Fm-3m Cs2PtCl6(100) on P21 HfZrO4(001) [ferroelectric hafnia (100)] by ML-r2SCAN+rVV10 (remark: this method failed a lab check) => interfacial work of separation 0.22 J/m2
NaBr(100) (Fm-3m)/ZnF2(100) (P42/mnm) interface by ML-r2SCAN+rVV10 (remark: this method failed a lab check) => interfacial work of separation 0.38 J/m2